Values estimated by a neural network for known or invented materials (not calculations):

ML-DFT-r2SCAN run on amorphous Sb40Si27Zn22Hf11 oxide (remark: a learned potential made the glass) finished: dielectric constant κ (static) = 11.2
ML-DFT-r2SCAN run on HfRh5 (space group F-43m, no. 216), Hf–Rh antisite pair, charge: 0 finished: ΔE for site exchange of a nearby atom pair = 1.46 eV
ML-DFT-r2SCAN run on Cu3NbF4·3H2O (space group R3, no. 146) finished: estimated electronic band gap = 1.15 eV
ML-r²SCAN+U run on Ca3VO7 (space group Pba2) finished: estimated electronic band gap = 2.00 eV